Estimated by a model fitted to DFT

monoclinic hafnium oxide [P2_1/c, No. 14], lithium–yttrium complex (Li_Hf–Y_Hf) by ML-DFT-HSE06 (remark: shallow levels aren't counted) → transition level above valence band (+1/0) 0.49 eV
cubic scandium oxide, gallium–germanium complex (Ga_Sc–Ge_Sc) by ML-DFT-HSE06 → binding energy (positive if they attract) (Fermi level at mid-gap) 0.23 eV
4H-silicon carbide, calcium–iron complex (Ca_Si–Fe_i) by surrogate DFT-HSE06 (remark: shallow levels aren't counted) → transition level above valence band (+1/0) 0.57 eV
zincblende boron nitride, interstitial chromium diffusion, doubly positive by ML-estimated DFT-r2SCAN → migration barrier 2.4 eV
diamond-cubic germanium [Fd-3m, No. 227], silver–aluminum complex (Ag_Ge–Al_Ge) by ML-predicted DFT-HSE06 (remark: shallow levels aren't counted) → transition level above valence band (-1/-2) 0.46 eV
ordered Hf0.5Zr0.5O2 [Pc, No. 7], gallium–zinc complex (Ga_Hf–Zn_Hf), alloy in an ordered configuration by surrogate DFT-HSE06 → binding energy (positive if they attract) (Fermi level at the conduction band's bottom) -0.63 eV
monoclinic ZrO2 [P21/c], interstitial N next to interstitial O by surrogate DFT-HSE06 (remark: shallow levels aren't counted) → transition level below conduction band (+3/+2) 4.02 eV
In2O3 [Ia-3], Se migration by the interstitial mechanism, bixbyite, charge 0 by surrogate DFT-r2SCAN → migration barrier 1.25 eV
2H-tungsten diselenide [P6_3/mmc, No. 194], gallium–iodine complex (Ga_W–I_Se) by ML-DFT-HSE06 (remark: shallow levels aren't counted) → transition level above valence band (-1/-2) 0.71 eV
beta-silicon nitride, oxygen–zinc complex (O_N–Zn_Si) by surrogate DFT-HSE06 → binding energy (positive if they attract) (O_N(-1) + Zn_Si(-2) → O_N–Zn_Si(-3)) -0.65 eV
β-gallium oxide, interstitial cobalt diffusion, doubly positive by estimated DFT-HSE06 → migration barrier 0.33 eV
IGZO (InGaZnO4) [P2/m, No. 10], gallium–lanthanum complex (Ga_Zn–La_In), alloy in an ordered configuration by surrogate DFT-HSE06 → binding energy (positive if they attract) (between neutral defects) 0.05 eV